Approximate values from a learned model for real and hypothetical materials (not simulated directly)

C13H19WO7 (P21)
functional: ML-r²SCAN+rVV10
effective mass of holes: 18 m0

monolayer MoSSe (S side down) on Al(111)
functional: ML-r²SCAN+rVV10 with HSE06 band edges
remark: this method failed a lab check
Schottky barrier to the conduction band: 0.3 eV

interface between Nb3Pb and 3C-SiC(110)
functional: ML-DFT-r2SCAN
γ_int: 1.7 J m⁻²

tetragonal TlAg2BTe4 (I-4, tetragonal), (121)-oriented surface
functional: ML-r²SCAN+rVV10
surface energy: 0.4 J m⁻²

3C-SiC/a-Si2Al2O7 interface
functional: ML-r²SCAN with hybrid band edges
remark: a learned potential made the glass; this method failed a lab check
conduction band discontinuity (Si2Al2O7 minus 3C-SiC): 3.1 eV

monoclinic BiTi2O4 (C2/c, monoclinic)
functional: ML-DFT-r2SCAN
E_f: -2.7 eV atom⁻¹

amorphous Si59Al41 oxynitride with 11% N
functional: ML-DFT-HSE06
remark: a learned potential made the glass
predicted E_g (with band tails): 4.9 eV

HgZnCl4 (P-42c)
functional: ML-r²SCAN+rVV10
effective mass of holes: 2.7 m0

Nb3Au2 on InP(001)
functional: ML-r²SCAN with HSE06 band edges
remark: this method failed a lab check
Schottky barrier to the conduction band: 0.4 eV

InGaAs (In fraction 0.625)/MgSe heterostructure, strained to InP0.9375Sb0.0625 (001)
functional: ML-HSE06 with spin–orbit coupling
remark: this method failed a lab check
band offset VBM(In0.625Ga0.375As) − VBM(MgSe): 1.8 eV

Sc3GaO4 (P-3)
functional: ML-r²SCAN+U
shear modulus μ: 56 GPa

MnF2(100)/BaWO4(001) junction
functional: ML-r²SCAN+rVV10
remark: this method failed a lab check
W_sep: 0.8 J m⁻²

trigonal ZnSn2Sb2 (P3m1, trigonal), (11-20)-oriented surface
functional: ML-r²SCAN+rVV10
workfunction: 4.4 eV

PdCoO2(01-12)/ZnAl2O4(110)
functional: ML-r²SCAN+rVV10 with HSE06 band edges
remark: this method failed a lab check
Schottky barrier to the conduction band: 3.0 eV

orthorhombic BaMgSn2Te3Se3 (Pca21, orthorhombic)
functional: ML-DFT-HSE06
predicted energy band gap: 1.5 eV

orthorhombic CuAl (P212121, orthorhombic), (102)-oriented surface
functional: ML-r²SCAN+rVV10
workfunction: 4.5 eV

bilayer VOCl3
functional: ML-r²SCAN+rVV10
remark: this method failed a lab check
work of separation W_sep: 0.17 J m⁻²

CuZn(110)/Sr-terminated orthorhombic perovskite-type SrHfO3(101) stack
functional: ML-r²SCAN+rVV10 with HSE06 band edges
Schottky barrier to the conduction band: 2.6 eV

amorphous antimony-tellurium-sulfur (30 at.% Sb, 28 at.% Te and 42 at.% S)
functional: ML-r²SCAN+D3
remark: a learned potential made the glass
predicted bandgap energy with band tails omitted: 1.2 eV

Ba0.5Sr0.5Sn0.5Ti0.5O3/PbTi0.75Ge0.25O3 heterostructure, strained to BaZr0.75Ti0.25O3 (001)
functional: an ML model of a dielectric-dependent hybrid with spin–orbit coupling
remark: this method failed a lab check
band offset CBM(PbTi0.75Ge0.25O3) − CBM(Ba0.5Sr0.5Sn0.5Ti0.5O3): -1.2 eV

monoclinic Co2SbP (P21/m, monoclinic)
functional: ML-DFT-r2SCAN
shear modulus μ: 83 GPa

V(110)/B-terminated aluminium diboride-type VB2(0001) stack
functional: ML-r²SCAN+rVV10
remark: this method failed a lab check
W_sep: 6.3 J m⁻²

amorphous Al22.1La8.8Hf6.4Si2.8O49.6N10.2
functional: ML-r²SCAN with HSE06's shift
remark: a learned potential made the glass; this method failed a lab check
predicted band gap energy by the Tauc method: 4.7 eV

trigonal Ge2S3 (P-31m, trigonal), point defect V_Ge[0], Ge-rich conditions
functional: ML-r²SCAN+rVV10
E_form: 1.8 eV

Ti(0001) on WO3(001) (monoclinic tungsten trioxide structure)
functional: ML-r²SCAN+rVV10 with HSE06 band edges
Schottky barrier to the conduction band: 0.1 eV

orthorhombic Sb2Mg4O9 (Pmn21, orthorhombic), point defect V_Mg
functional: ML-DFT-HSE06
remark: further charges may be stable
(+1/0) defect level above the top of the valence band: 1.0 eV

triclinic SrCa2Mg3Sn6N12 (P-1, triclinic)
functional: ML-HSE06 with spin-orbit coupling where it matters, over all directions
average electron effective mass: 0.23 m0

monoclinic Rb3InGa4Cu3As7 (P2/c, monoclinic), evaluated at temperature T = 300 K
functional: ML-r²SCAN+rVV10
k_L (no isotope scattering): 1.2 W m-1 K-1

rhombohedral K4Rb2Be3F12 (R3m, rhombohedral)
functional: ML-DFT-r2SCAN
average electron effective mass: 0.6 m0

monoclinic Ti2Mo2C3 (C2/m, monoclinic), point defect V_C[0], C-rich conditions
functional: ML-DFT-r2SCAN
E_form: 1.3 eV

tetragonal Ti4FeSi (P4/mcc, tetragonal), (001)-oriented surface
functional: ML-DFT-r2SCAN
workfunction: 4.3 eV

amorphous phosphorus-tellurium-selenium (11 at.% P, 81 at.% Te and 8 at.% Se)
functional: ML-r²SCAN with HSE06's shift
remark: a learned potential made the glass; this method failed a lab check
predicted band gap energy by the Tauc method: 0.5 eV